# Values estimated by a neural network for possibly hypothetical materials

[ML-DFT-r2SCAN] Al2 Ru1 Tc4 Ti6 (No. 139): interband ε2 (1.5 eV) = 26